amorphous SiAlTaON (24.7 at.% Si, 9.7 at.% Al, 3 at.% Ta, 45.1 at.% O and 17.5 at.% N) / an ML model of a learned potential / density 3.14 g/cm³
amorphous Se-As (29 at.% As, balance Se) / an ML model of a learned potential / density 4.21 g/cm³
amorphous aluminum lanthanum silicon oxide (Al0.47La0.42Si0.11O1.555) / an ML model of a learned potential / density 4.50 g/cm³
amorphous GeON (35.2 at.% Ge, 53.8 at.% O and 11 at.% N) / an ML model of a learned potential / density 3.54 g/cm³
amorphous Se-Ga-Ge-As (14 at.% Ga, 12 at.% Ge and 7 at.% As, balance Se) / an ML model of a learned potential / density 4.25 g/cm³
amorphous GaYON (25.5 at.% Ga, 18.4 at.% Y, 36.4 at.% O and 19.6 at.% N) / an ML model of a learned potential / density 4.78 g/cm³
amorphous silicon lanthanum scandium oxide (Si0.52La0.26Sc0.22O1.76) / an ML model of a learned potential / density 3.80 g/cm³
amorphous Mg57As29Sr14 oxide / an ML model of a learned potential / density 3.64 g/cm³